Properties predicted by machine learning for possibly hypothetical materials

According to ML-DFT (r2SCAN), Nb2CrRh (P4/mmm) has a TD of 353 K.
According to ML-DFT (r2SCAN), Nb3Si2Fe6 (No. 65) has a TD of 488 K.
At the ML-DFT (r2SCAN) level, Gd6Ta2Ni3Mo8Ru9 (R-3m) shows a TD of 303 K.
At the ML-DFT (r2SCAN) level, LaTaSe (No. 62) shows a TD of 267 K.